Estimates, from a fitted model

Columns: ML-estimated band gap [eV]; ML-estimated enthalpy of formation [eV per atom]
Lu0.2Ho0.8VO4: 3.71 -3.18
EuBe₂Sb₂: 0.59 -0.50
Cu₂Co₀.₀₅Ni₀.₉₅SnSe₄: 1.09 -0.33
ZrRu2S6: 0.86 -0.95
Hg₃PAuSe₅Br₂: 2.01 -0.30
Gd2Ti1.2Zr0.8S2O5: 1.90 -3.23
monoclinic Sr₁.₆Ba₀.₄YAg₅S₆ (C2/m): 1.95 -1.19
BaNa₂SiSe₄: 3.30 -1.40
KTlZnS2: 2.51 -0.90
Ca₂Mg(BO₃)₂: 7.41 -3.16
As₀.₀₃₃₅Ir₀.₆₃₆₅S₂: 1.62 -0.45
B₀.₁Ga₀.₉As: 1.40 -0.36
ZnSiGaN₃: 4.03 -0.92
Al0.1In0.53Ga0.3589Ag0.0111As: 0.92 -0.34
Mg₆HgH₅S₂N₅: 2.82 -0.72
tetragonal GdI₀.₃Cl₀.₇O (P4/nmm): 5.10 -3.29